Learned estimates of DFT results (not calculations):

Within ML-r2SCAN meta-GGA, Pd₄Pt₃Cu in C2/m is found to have a minimum plasma frequency of 3.8 eV. Within ML-r2SCAN meta-GGA, Ca₄Y₁₀Zn₂Pt in P3 is found to have a minimum plasma frequency of 1.0 eV. Sc₄LaRhGa₂ in R-3m was studied in ML-r2SCAN meta-GGA, where its minimum plasma frequency equals 2.2 eV. Within ML-r2SCAN meta-GGA, La₆Ni₂N in P2₁/c is found to have a minimum plasma frequency of 1.6 eV. SrMgGa3 in I-4m2 was studied in ML-r2SCAN meta-GGA, where its minimum plasma frequency equals 3.4 eV. Sc₂BaAl₉ in P4/mmm was studied in ML-r2SCAN meta-GGA, where its minimum plasma frequency equals 3.9 eV. Within ML-r2SCAN+rVV10, Sr₅Li₂N₂ in C2/m is found to have a minimum plasma frequency of 1.4 eV. Within ML-r2SCAN meta-GGA, TmRh₄Ge₂ in Pnma is found to have a minimum plasma frequency of 1.7 eV. Within ML-r2SCAN meta-GGA, Ni6SnTe2 in I4mm is found to have a minimum plasma frequency of 1.6 eV. Within ML-r2SCAN meta-GGA, Hf₃S in I-4 is found to have a minimum plasma frequency of 1.5 eV. Within ML-r2SCAN meta-GGA, MgCuIn in P-62m is found to have a minimum plasma frequency of 5.8 eV. Within ML-r2SCAN meta-GGA, Ir₂AuZn₄ in Cmmm is found to have a minimum plasma frequency of 3.8 eV.